# Predictions of a model fitted to DFT for possibly hypothetical materials (not first-principles results)

compound & functional & remark & predicted Tauc bandgap E$_{g}$ [eV] \\
\hline
amorphous Ga$_{28}$Ge$_{16}$S$_{42}$Se$_{14}$ & ML-r2SCAN with HSE06's shift & a learned potential made the glass; this method failed a lab check & 1.84 \\
amorphous As$_{46}$Ga$_{21}$S$_{33}$ & ML-r2SCAN with HSE06's shift & a learned potential made the glass; this method failed a lab check & 1.28 \\
amorphous 29.5La$_{2}$O$_{3}$–25.6Bi$_{2}$O$_{3}$–45TiO$_{2}$ (mol%) & ML-r2SCAN with HSE06's shift & a learned potential made the glass; this method failed a lab check & 3.70 \\
amorphous Ge$_{37}$Te$_{49}$Si$_{14}$ & ML-r2SCAN with HSE06's shift & a learned potential made the glass; this method failed a lab check & 0.55 \\
amorphous Bi82La18 oxynitride with 19% N & ML-r2SCAN with HSE06's shift & a learned potential made the glass; this method failed a lab check & 2.58 \\
amorphous Hf50Sc26Al15La9 oxide & ML-r2SCAN with HSE06's shift & a learned potential made the glass; this method failed a lab check & 5.55 \\
amorphous Si26Ge18Te29Se27 & ML-r2SCAN with HSE06's shift & a learned potential made the glass; this method failed a lab check & 1.20 \\
amorphous Zr$_{0.8}$W$_{0.2}$O$_{1.886}$N$_{0.21}$ & ML-r2SCAN with HSE06's shift & a learned potential made the glass; this method failed a lab check & 3.72 \\
amorphous Si$_{44}$P$_{56}$ & ML-r2SCAN with HSE06's shift & a learned potential made the glass; this method failed a lab check & 1.71 \\
amorphous 50TiO$_{2}$–19La$_{2}$O$_{3}$–31HfO$_{2}$ (mol%) & ML-r2SCAN with HSE06's shift & a learned potential made the glass; this method failed a lab check & 4.45 \\
amorphous Al38Ti31Y26Hf5 oxide & ML-r2SCAN with HSE06's shift & a learned potential made the glass; this method failed a lab check & 4.44 \\
amorphous As$_{28}$Ge$_{27}$Se$_{45}$ & ML-r2SCAN with HSE06's shift & a learned potential made the glass; this method failed a lab check & 1.20 \\